BaSr2AlO4F (space group I4/mcm), Ti on Al's site, in the growth that favours it most
functional: ML-r2SCAN with HSE06 band edges
remark: further charges may be stable
ΔEf(q = 0) with the Fermi energy at the VBM: 0.7 eV

MgZnS2 (space group Pmc21), Al on Mg's site, in the growth that favours it most
functional: ML-r2SCAN with HSE06 band edges
remark: further charges may be stable
ΔEf(q = 0) with the Fermi energy at the VBM: 1.3 eV

Ba2TiTe4 (space group P21/m), N on Te's site, in the growth that favours it most
functional: ML-r2SCAN+rVV10 with HSE06 band edges
remark: further charges may be stable
ΔEf(q = 0) with the Fermi energy at the VBM: 3.2 eV

ZnGa2SiAs4 (space group I-42m, #121), Al-on-Si substitution, in the growth that favours it most
functional: ML-r2SCAN with HSE06 band edges
remark: further charges may be stable
ΔEf(q = 0) with the Fermi energy at the VBM: 0.6 eV

Ge2As2S7 (space group P-1, #2), Ge antisite on the S site, in the growth that favours it most
functional: ML-r2SCAN with HSE06 band edges
remark: further charges may be stable
ΔEf(q = 0) with the Fermi energy at the VBM: 1.8 eV

ZnO (space group P63mc), In on Zn's site, in the growth that favours it most
functional: ML-r2SCAN with HSE06 band edges
remark: further charges may be stable
ΔEf(q = 0) with the Fermi energy at the VBM: 0.6 eV

CaHgSe2 (space group Pmc21), Ca vacancy, in the growth that favours it most
functional: ML-r2SCAN+rVV10 with HSE06 band edges
remark: further charges may be stable
ΔEf(q = 0) with the Fermi energy at the VBM: 1.6 eV

Mg3Te2Se (space group Cc, #9), Se antisite on the Te site, in the growth that favours it most
functional: ML-r2SCAN+rVV10 with HSE06 band edges
remark: further charges may be stable
ΔEf(q = 0) with the Fermi energy at the VBM: 0.1 eV

Sb2O2Se (space group R-3m, #166), vacant Sb site, in the growth that favours it most
functional: ML-r2SCAN+rVV10 with HSE06 band edges
remark: further charges may be stable
ΔEf(q = 0) with the Fermi energy at the VBM: 2.4 eV

SiC (space group R3m, #160), H at an interstitial site, in the growth that favours it most
functional: ML-r2SCAN with HSE06 band edges
remark: further charges may be stable
ΔEf(q = 0) with the Fermi energy at the VBM: 3.7 eV

FeSe2 (space group Pnnm, #58), P-on-Se substitution, in the growth that favours it most
functional: ML-r2SCAN with HSE06 band edges
remark: further charges may be stable
ΔEf(q = 0) with the Fermi energy at the VBM: 0.9 eV

Be2Sn2AsN3 (space group C2), S on As's site, in the growth that favours it most
functional: ML-r2SCAN with HSE06 band edges
remark: further charges may be stable
ΔEf(q = 0) with the Fermi energy at the VBM: 1.4 eV